Machine-learning estimates, not calculations

formula  system  theory  remark  result
Hf0.5Zr0.5O2 in hafnia's polar orthorhombic form, with Hf and Zr in alternate (001) planes  Zr vacancy next to a vacancy on the Zr site  surrogate HSE06  shallow levels aren't counted  ε(-4/-6) measured down from the conduction band edge 3.1 eV
4H-SiC  Au on C's site next to P on Si's site  ML-predicted HSE06  -  binding energy (Fermi level at mid-gap) 1.56 eV